Rough figures, taken from calculations and perturbed at random.

Using approximate hybrid DFT (HSE06), we find that the migration barrier within the (0 0 1) plane for interstitial Ta (Ta_i) diffusion in hexagonal aluminum nitride (P63mc, wurtzite, q=+2, unpaired electrons: 1) is 1.6 eV.
If you need the relative solute energy in bulk Si0.5Ge0.5 (solute in bulk Ge taken as zero) for substitutional Be on Ge or Si sites at the Si0.5Ge0.5/Ge(001) interface (1.55×10¹⁴ per cm²) (remark: the alloy is an ordered stand-in), approximate DFT (r2SCAN) gives about 0.48 eV.
Our approximate DFT (r2SCAN) estimate of the relative energy of the most stable configuration found at 4.49 Å separation (q = 0, closest pair set to zero) for the Be_Ga–Cl_O complex in β-gallium(III) oxide (C2/m) is about 1.17 eV.
The predicted (0/1+) defect level below the bottom of the conduction band for the point defect Vac_O in cubic cerium dioxide (remark: a lower state of v_O(0) may be missing; a lower state of v_O(+1) may be missing), using approximate hybrid DFT (HSE06), is 0.3 eV.
Modelling the F_C–N_i complex in 4H-silicon carbide (remark: F_C–N_i can rearrange into a lower defect; N_i can rearrange into a lower defect) with approximate hybrid DFT (HSE06), one finds that the E_b for neutral defects (isolated defects minus complex) is 4.05 eV.
For a system consisting of interstitial Hf (Hf_i) diffusion in hexagonal tungsten disulphide (P63/mmc, bulk 2H, q=0) (remark: In r2SCAN a form with the displaced host atom further from the guest, or the host further rearranged, lies up to 0.2 eV below the lowest compact form; If the spin changes on the way, to 2 unpaired electrons, the barrier in r2SCAN could be as low as 0.64 eV; If the spin changes on the way, to 2 unpaired electrons, the barrier in HSE06 could be as low as 0.69 eV), the approximate DFT (r2SCAN) migration barrier within the (0 0 1) plane is about 0.76 eV.
The E_b for Fermi level at the conduction band minimum (isolated defects minus complex) that approximate hybrid DFT (HSE06) assigns to the Al_Zr–W_Hf complex in monoclinic ordered Hf0.5Zr0.5O2 (Pc, an ordered alloy) (remark: some electrons of Al_Zr–W_Hf(-4) may be the host's own; some electrons of W_Hf(-6) may be the host's own; W_Hf(-6) may not be converged; the host may rearrange around W_Hf(-6)) is -0.7 eV.
For the relative energy of the most stable configuration found at 3.82 Å separation (q = +3, closest pair set to zero) for the F_O–Vac_O complex in argutite (germania), the approximate DFT (r2SCAN) value is about 0.92 eV.
The approximate r²SCAN with HSE06 band edges functional places the Schottky barrier height for holes for the AlGaN2(0001)–ScNi interface (remark: this method failed its lab check) at 3.29 eV.
Evaluating the impurity segregation energy (interface minus bulk In0.5Ga0.5As) for Cd substituting for Al, Ga or In at the In0.5Al0.5As/In0.5Ga0.5As(001) interface (0.72×10¹⁴ per cm²) with approximate DFT (r2SCAN) gives 0.05 eV.
The short answer is that the approximate DFT (r2SCAN) ΔE_seg (bulk Si → interface) for Tl replacing Ge or Si at the interface between Ge and the Si(001) substrate (1.69×10¹⁴ per cm²) is -0.4 eV.
[approximate DFT (r2SCAN)] The ΔE_m for 3D migration for vacancy-assisted diffusion of substitutional Mn on Pt sites in cubic platinum (Fm-3m, fcc) (remark: In r2SCAN the guest polarises the host, so that the supercell has 16 Bohr magnetons at the lowest form, and 8 at the saddle) is 1.24 eV.
In this work, the (0/1+) defect level above the top of the valence band for the W_In–Vac_Ga complex in monoclinic IGZO (P2/m, an ordered alloy) (remark: W_In–v_Ga(0) can rearrange into a lower defect; W_In–v_Ga can rearrange into a lower defect) at the approximate hybrid DFT (HSE06) level is 1.07 eV.
Approximate HSE06 with spin–orbit coupling | the Al0.75Ga0.25As0.625Sb0.375/GaAs0.5625Sb0.4375 heterojunction, coherently strained to (001)-oriented InP | valence band offset (Al0.75Ga0.25As0.625Sb0.375 relative to GaAs0.5625Sb0.4375) | about -0.4 eV
